Calculated results with some random noise added

monoclinic HfO2 (P21/c), complex of N replacing an O atom and a vacancy on the O site
functional: approximate HSE06
binding energy of the -2 complex: -0.05 eV